{"compound": "NiMgO3", "space_group": "Pnma", "method": "ML-DD-r²SCANH with spin-orbit coupling", "predicted band gap [eV]": 1.21}
{"compound": "YTaO4(010) (M′-fergusonite structure) covered by Cu(001)", "method": "ML-r²SCAN+rVV10 with HSE06 band edges", "n-type Schottky barrier [eV]": 1.03}
{"compound": "WCs4S5", "space_group": "P21", "system": "(0 0 1) facet", "method": "ML-r2SCAN meta-GGA", "valence band maximum below the vacuum level [eV]": 3.40}
{"compound": "Zr2ScCsN4", "space_group": "R-3m", "method": "ML-HSE06 hybrid DFT", "high-frequency dielectric constant ε∞": 6.95}